Machine-learning estimates, not calculations

Pnma LaScO3(001) on Pm-3m KMgH3(110) by ML-r2SCAN+rVV10 → ideal work of separation 1.9 J m⁻²
P-3m1 La2O2Se(0001) on I4/mmm Ba2PbO4(112) by ML-r2SCAN+rVV10 → ideal work of separation 1.2 J m⁻²
cubic SrO (100)/tetragonal ZnP2 (001) by ML-r2SCAN+rVV10 → ideal work of separation 0.8 J m⁻²
orthorhombic V3B4 (001)/rhombohedral Sb2Te2Se (0001) by ML-r2SCAN+rVV10 (remark: this method failed a lab check: work of separation) → ideal work of separation 1.9 J m⁻²
P4/mmm MnIr(101) on P-31m Ta2N(0001) by ML-r2SCAN+rVV10 → ideal work of separation 5.3 J m⁻²
orthorhombic PdGe (011)/trigonal SrMg2Sb2 (10-11) by ML-r2SCAN+rVV10 (remark: this method failed a lab check: work of separation) → ideal work of separation 1 J m⁻²
I4/mmm TiH2(101) on R-3m MgB9N(01-15) by ML-r2SCAN+rVV10 (remark: this method failed a lab check: work of separation) → ideal work of separation 2.5 J m⁻²
cubic LaPb3 (110)/monoclinic Cu2GeSe3 (010) by ML-r2SCAN+rVV10 (remark: this method failed a lab check: work of separation) → ideal work of separation 1.3 J m⁻²
hexagonal Zn (0001)/cubic GaAs (110) by ML-r2SCAN+rVV10 (remark: this method failed a lab check: work of separation) → ideal work of separation 0.6 J m⁻²
hexagonal Ru (0001)/orthorhombic YScO3 (110) by ML-r2SCAN+rVV10 (remark: this method failed a lab check: work of separation) → ideal work of separation 1.5 J m⁻²
Fm-3m Al(100) on R-3m CdCl2(0001) by ML-r2SCAN+rVV10 (remark: this method failed a lab check: work of separation) → ideal work of separation 0.2 J m⁻²
tetragonal In (110)/hexagonal Nb5N6 (10-10) by ML-r2SCAN+rVV10 → ideal work of separation 2.1 J m⁻²
rhombohedral Ni3Se2 (10-11)/monoclinic Hf2Te (001) by ML-r2SCAN+rVV10 → ideal work of separation 1.1 J m⁻²
tetragonal IrO2 (110)/cubic NdTe (100) by ML-r2SCAN+rVV10 → ideal work of separation 3 J m⁻²
hexagonal Tm (0001)/orthorhombic Ir2Si (001) by ML-r2SCAN+rVV10 → ideal work of separation 4.7 J m⁻²
cubic NbIr3 (110)/cubic Au (111) by ML-r2SCAN+rVV10 → ideal work of separation 3.3 J m⁻²
orthorhombic BiGaO3 (100)/rhombohedral Ga2O3 (10-11) by ML-r2SCAN+rVV10 → ideal work of separation 1.9 J m⁻²
Fm-3m Co(100) on P63/mmc Sr(10-11) by ML-r2SCAN+rVV10 → ideal work of separation 2.1 J m⁻²
tetragonal Zr2Ni (101)/tetragonal Nb3Si (100) by ML-r2SCAN+rVV10 → ideal work of separation 3.8 J m⁻²
R-3m Y2C(10-14) on Im-3m Mo(110) by ML-r2SCAN+rVV10 → ideal work of separation 2.9 J m⁻²
Fm-3m RbF(100) on Fm-3m BaO(100) by ML-r2SCAN+rVV10 → ideal work of separation 0.7 J m⁻²
hexagonal TiSe (10-10)/cubic Li2AgSb (100) by ML-r2SCAN+rVV10 (remark: this method failed a lab check: work of separation) → ideal work of separation 0.9 J m⁻²
W (110) [Im-3m]/monoclinic YNbO4 (010) by ML-r2SCAN+rVV10 (remark: this method failed a lab check: work of separation) → ideal work of separation 1.4 J m⁻²
Sn(100) on C(001) (diamond structure) by ML-r2SCAN+rVV10 (remark: this method failed its lab check) → ideal work of separation 1.9 J m⁻²
hexagonal Re (10-10)/orthorhombic CrB4 (100) by ML-r2SCAN+rVV10 → ideal work of separation 5.6 J m⁻²
hexagonal Tm (10-11)/orthorhombic BaCO3 (001) by ML-r2SCAN+rVV10 (remark: this method failed a lab check: work of separation) → ideal work of separation 1.3 J m⁻²
tetragonal Fe2B (001)/orthorhombic TiSi (210) by ML-r2SCAN+rVV10 → ideal work of separation 4.2 J m⁻²
tetragonal Fe2B (101)/tetragonal FePt (001) by ML-r2SCAN+rVV10 → ideal work of separation 4.2 J m⁻²
orthorhombic Ca3GeO (110)/orthorhombic Ca3SiO (110) by ML-r2SCAN+rVV10 → ideal work of separation 2.2 J m⁻²
orthorhombic BiInO3 (010)/orthorhombic LaYO3 (100) by ML-r2SCAN+rVV10 → ideal work of separation 2.3 J m⁻²
orthorhombic FeAl6 (001)/tetragonal NbRu (101) by ML-r2SCAN+rVV10 → ideal work of separation 3.7 J m⁻²
orthorhombic Cr3C (001)/orthorhombic NiGe (001) by ML-r2SCAN+rVV10 → ideal work of separation 4.6 J m⁻²